Rough figures, taken from calculations and perturbed at random

| Compound | Symmetry | Case | Functional | Remark | Result |
|---|---|---|---|---|---|
| wurtzite AlN | - | calcium on the aluminum site paired with gallium in place of one aluminum atom | approximate HSE06 | - | CBM-referenced depth of ε(0/-1) 4.15 eV |
| bixbyite In2O3 | Ia-3 | Sn at a site normally held by In adjacent to one C atom in place of a host O atom | approximate HSE06 | C_O–Sn_In(+7) has rearranged away from the named sites; C_O–Sn_In(+7) may not be converged; C_O–Sn_In(+5) may not be converged | charge transition level (+7/+5) below the conduction band minimum 1.98 eV |
| 4H-SiC | - | As_Si substitutional defect with the F-on-C substitution as its nearest neighbour | approximate HSE06 | at or just beyond a band edge in HSE06 | energy of the 0/-1 transition above the valence band top 3.16 eV |
| bulk 2H-WSe2 | - | nearest-neighbor pair of Re substituting for W and N at a Se site | approximate HSE06 | at or just beyond a band edge in HSE06 | charge transition level (+1/0) below the conduction band minimum 1.76 eV |